| Crystal | Theory | Interface energy [J/m²] |
|---|---|---|
| ZrSi<sub>2</sub>/InAlAs<sub>2</sub>(110) Schottky contact | ML-r2SCAN meta-GGA | 0.56 |
| Zr<sub>3</sub>Si<sub>2</sub>/AlGaAs<sub>2</sub>(001) Schottky contact | ML-r2SCAN meta-GGA | 0.28 |
| Pt5Ga3 on H-terminated diamond(110) | ML-r2SCAN meta-GGA | 0.24 |
| AuCu<sub>3</sub>/GaAs(001) Schottky contact | ML-r2SCAN meta-GGA | 0.96 |
| WGe<sub>2</sub>/AlGaAs<sub>2</sub>(001) Schottky contact | ML-r2SCAN meta-GGA | 1.37 |
| MoRh3 on Cd2SeTe(001) | ML-r2SCAN meta-GGA | 1.04 |
| Ti<sub>2</sub>N/BAs(001) Schottky contact | ML-r2SCAN meta-GGA | 1.11 |
| Y<sub>5</sub>Sn<sub>3</sub>/4H-SiC(0001) Schottky contact | ML-r2SCAN meta-GGA | 1.59 |
| La<sub>4</sub>Rh<sub>3</sub>/ZnO(0001) Schottky contact | ML-r2SCAN meta-GGA | -3.69 |
| MgAg/Si(110) Schottky contact | ML-r2SCAN meta-GGA | 0.89 |
| Ta<sub>5</sub>B<sub>6</sub>/InGaP<sub>2</sub>(110) Schottky contact | ML-r2SCAN meta-GGA | 1.53 |
| SnP<sub>3</sub>/InP(001) Schottky contact | ML-r2SCAN meta-GGA | 0.62 |